formula; symmetry; case; method; remark; result
Mg3P2; Ia-3; interstitial H, in the growth that favours it most; ML-r2SCAN with HSE06 band edges; further charges may be stable; midgap formation energy 1.35 eV
BaCoP3Si2; P21/m; C substitutional on P, optimal growth conditions for forming the defect; ML-r2SCAN with HSE06 band edges; further charges may be stable; midgap formation energy 2.29 eV
LaY3O6; Ia-3; interstitial H; an ML model of the study of a defect (r2SCAN, against HSE06's band edges, with one trapped carrier's self-interaction removed); further charges may be stable; E_form (mid-gap Fermi level, growth conditions favoring the defect) 0.78 eV
Bi2GdS3ScSe3; C2/m; Mn substitutional on Bi, optimal growth conditions for forming the defect; ML-r2SCAN+rVV10 with HSE06 band edges; further charges may be stable; midgap formation energy 0.37 eV
FeRuSiTi; F-43m; B substitutional on Si, optimal growth conditions for forming the defect; ML-r2SCAN with HSE06 band edges; further charges may be stable; midgap formation energy 2.27 eV
orthorhombic Ge3Ru2; -; Ga substitutional on Ge, optimal growth conditions for forming the defect; ML-r2SCAN with HSE06 band edges; further charges may be stable; midgap formation energy -0.17 eV
In2O3; I41/amd; Ni on In's site, in the growth that favours it most; ML-r2SCAN with HSE06 band edges; further charges may be stable; midgap formation energy 1.02 eV
COS; P213; interstitial S, in the growth that favours it most; ML-r2SCAN with HSE06 band edges; further charges may be stable; midgap formation energy 1.43 eV
gallia; Pbcn; Ni substitutional on Ga, optimal growth conditions for forming the defect; ML-r2SCAN with HSE06 band edges; further charges may be stable; midgap formation energy 1.08 eV
Li8PbS6; R-3; native Pb interstitial, optimal growth conditions for forming the defect; ML-r2SCAN with HSE06 band edges; further charges may be stable; midgap formation energy 1.33 eV
potassium magnesium trifluoride; Pm-3m; Al substitutional on Mg, optimal growth conditions for forming the defect; ML-r2SCAN with HSE06 band edges; further charges may be stable; midgap formation energy -1.60 eV
YCuOSe; P4/nmm; Ho on Y's site, in the growth that favours it most; ML-r2SCAN with HSE06 band edges; further charges may be stable; midgap formation energy 0.08 eV
Mg6HfO8; Fm-3m; interstitial Mg; an ML model of the study of a defect (r2SCAN, against HSE06's band edges, with one trapped carrier's self-interaction removed); further charges may be stable; E_form (mid-gap Fermi level, growth conditions favoring the defect) -2.07 eV
Ga5O12Sc3; Pbcn; Ni substitutional on Sc, optimal growth conditions for forming the defect; ML-r2SCAN with HSE06 band edges; further charges may be stable; midgap formation energy 0.87 eV
Fe15Ge8O36; P-1; vacancy on the Fe sublattice, optimal growth conditions for forming the defect; ML-r2SCAN with HSE06 band edges; further charges may be stable; midgap formation energy 0.92 eV
Hf2N2O; I4/mmm; Fe substitutional on Hf, optimal growth conditions for forming the defect; ML-r2SCAN with HSE06 band edges; further charges may be stable; midgap formation energy 3.61 eV
Bi2IO4Yb; P4/mmm; I antisite on the O site, optimal growth conditions for forming the defect; ML-r2SCAN with HSE06 band edges; further charges may be stable; midgap formation energy 3.85 eV
CdCu2S2Se2Sn; C2; Au substitutional on Sn, optimal growth conditions for forming the defect; ML-r2SCAN with HSE06 band edges; further charges may be stable; midgap formation energy 2.03 eV
AsLiSiTe; Pca21; O substitutional on As, optimal growth conditions for forming the defect; ML-r2SCAN with HSE06 band edges; further charges may be stable; midgap formation energy 2.34 eV
N2O3Zr3; Cmcm; C substitutional on N; an ML model of the study of a defect (r2SCAN, against HSE06's band edges); further charges may be stable; E_form (mid-gap Fermi level, growth conditions favoring the defect) 2.73 eV
K4LiBe2P15; P1; K vacancy, in the growth that favours it most; ML-r2SCAN with HSE06 band edges; further charges may be stable; midgap formation energy 0.38 eV
molybdenum sulfoselenide; P-3m1; F substitutional on Se, optimal growth conditions for forming the defect; ML-r2SCAN+rVV10 with HSE06 band edges; further charges may be stable; midgap formation energy 1.35 eV
Bi4Ni3Th3; I-43d; Nb substitutional on Th, optimal growth conditions for forming the defect; ML-r2SCAN+rVV10 with HSE06 band edges; further charges may be stable; midgap formation energy 2.12 eV
AsKPb; P63mc; P substitutional on K, optimal growth conditions for forming the defect; ML-r2SCAN with HSE06 band edges; further charges may be stable; midgap formation energy 1.60 eV
Cl4InK2Rb; P2/m; K antisite on the Cl site, optimal growth conditions for forming the defect; ML-r2SCAN+rVV10 with HSE06 band edges; further charges may be stable; midgap formation energy 2.55 eV
arsenic(V) sulfide; P-1; S antisite on the As site, optimal growth conditions for forming the defect; ML-r2SCAN with HSE06 band edges; further charges may be stable; midgap formation energy 0.84 eV
barium titanium oxide; C2221; Al substitutional on Ti, optimal growth conditions for forming the defect; ML-r2SCAN with HSE06 band edges; further charges may be stable; midgap formation energy 0.07 eV
Ca3(AlO3)2; R-3c; interstitial O, in the growth that favours it most; ML-r2SCAN with HSE06 band edges; further charges may be stable; midgap formation energy 1.02 eV
dirubidium disulfide; P-62m; P substitutional on S, optimal growth conditions for forming the defect; ML-r2SCAN+rVV10 with HSE06 band edges; further charges may be stable; midgap formation energy 2.85 eV
CHF3; R3m; native C interstitial, optimal growth conditions for forming the defect; ML-r2SCAN with HSE06 band edges; further charges may be stable; midgap formation energy 4.80 eV
MgGa2GeN4; I-42m; Ge on Ga's site, in the growth that favours it most; ML-r2SCAN with HSE06 band edges; further charges may be stable; midgap formation energy -0.07 eV